crystal  symmetry  case  theory  remark  result
amorphous SiO2/HfO2 with a mixed-oxide dipole layer (50% Rb, 50% Al)  -  -  ML-r2SCAN  a learned potential made the glass; this method failed a lab check; the HfO2 is largely crystalline  Vth shift -1.035 V
film of cubic Ir (111) on pyrochlore La2Sn2O7 (100)  -  -  ML-r2SCAN+rVV10  this method failed a lab check  work of separation W_sep 1.45 J/m²
amorphous aluminum boron silicon oxynitride (B/(Al+B+Si) = 0.34, Si/(Al+B+Si) = 0.32, N/(N+O) = 0.23)  -  -  ML-r2SCAN+rVV10  a learned potential made the glass  formation energy E_f -2.42 eV/atom
Mn  Im-3m  single gallium impurity atom  ML-r2SCAN  -  solution energy relative to the elemental solute -0.60 eV
CLa2Pb2  R-3m  (0001) facet  ML-vdW-DF-cx  -  surface formation energy 0.44 J/m²
ScGa3–CdS (0001) interface  -  -  ML-r2SCAN  -  γ_int -0.80 J/m²
amorphous Nb78Sn10K7Hf5 oxide  -  -  ML-r2SCAN+rVV10  a learned potential made the glass  mass density (ρ) 4.58 g cm⁻³
CsO6SeV  Imma  (011) facet  ML-r2SCAN  -  surface formation energy 0.50 J/m²
Al2AsCuSe2  Aem2  nitrogen-for-arsenic substitution (N_{As})  ML-r2SCAN+rVV10 with HSE06 band edges  further charges may be stable  trap level Et − Ev (-1/0) 1.30 eV
rhombohedral RbTbSe2 (0001) on top of rhombohedral MgB9N (01-15)  -  -  ML-r2SCAN+rVV10 with HSE06 band edges  4f levels left out  valence band offset ΔEv (positive if lower in the substrate) 1.15 eV
F4FeTl  C2/c  -  ML-r2SCAN+U  -  formation energy per atom -2.43 eV/atom
Mg6STe5  C2/m  -  ML-r2SCAN+rVV10  without LO-TO splitting  highest-frequency Γ mode without LO–TO splitting 287 cm⁻¹
Ba2CuGe  R3m  -  ML-r2SCAN  -  average linear thermal expansivity at room temperature 18.1 10⁻⁶/K
monolayer α-In2Se3 (octahedral In down) contacted by Ni (111)  -  -  ML-r2SCAN+rVV10  -  rigid work of separation 1.91 J/m²
CaHfLu2Se6  C2  -  ML-HSE06  -  optical dielectric constant 6.41
Ba5O10Ti2  Cc  -  ML-r2SCAN  -  CBM effective mass 5.3 m0
CeCuRbSe3  Cmcm  -  ML-r2SCAN+rVV10  without LO-TO splitting  highest-frequency Γ mode without LO–TO splitting 223 cm⁻¹
a-Hf0.87Al0.09Ta0.04O1.97  -  -  ML-r2SCAN+rVV10  a learned potential made the glass  modulus of elasticity in tension 151 GPa
MnSbSe5Sn2  Cmc2_1  -  ML-r2SCAN+rVV10  -  shear modulus 12.8 GPa
CoO5Te2  Pbcn  chlorine-for-oxygen substitution (Cl_{O}), at the allowed chemical potentials that minimize its formation energy  ML-r2SCAN with HSE06 band edges  further charges may be stable  ΔHf (EF = E_VBM + Eg/2) 1.66 eV
Cl9Cs3GaMn2  P-3m1  -  ML-HSE06  -  predicted bandgap 0.27 eV
amorphous Mg52Al31Si17 oxide  -  -  ML-r2SCAN  a learned potential made the glass  energy of formation -2.97 eV/atom
crystalline LaZrN2/SiO2  -  -  ML-r2SCAN  a learned potential made the glass; this method failed a lab check  effective work function of the metal on the dielectric 3.06 eV
SrHf0.75Ti0.25O3/Ba0.5Pb0.5ZrO3 on Ba0.5Pb0.5ZrO3(001)  -  -  an ML model of a dielectric-dependent hybrid + SOC  this method failed a lab check  valence band offset ΔEv (positive if lower in the second layer) -0.59 eV
Si0.96875Ge0.03125/Si0.375Ge0.625 on GaAs(001)  -  -  ML-HSE06 + SOC  this method failed a lab check  conduction band offset ΔEc (positive if lower in the first layer) 0.53 eV
BCa14IrNi3Zn9  Cm  -  ML-r2SCAN  -  B0 34.8 GPa
HoK2O8P2Rb  P-3m1  -  ML-r2SCAN  -  formation energy per atom -2.83 eV/atom
Bi  R-3m  single arsenic impurity atom  ML-r2SCAN+rVV10  -  solution energy relative to the elemental solute 0.29 eV
Au2La3Mn2P4  P-3m1  -  ML-r2SCAN  -  Drude plasma frequency 1.86 eV
a-Zr0.66Hf0.31Al0.03O1.98  -  -  ML-r2SCAN+rVV10  a learned potential made the glass  formation energy E_f -3.67 eV/atom
BiO16Sn4Tc2Ti  I4_1/amd  -  ML-HSE06  -  optical dielectric constant 6.11
Al7Mg5O16  P2/m  -  ML-r2SCAN  -  shear modulus 99 GPa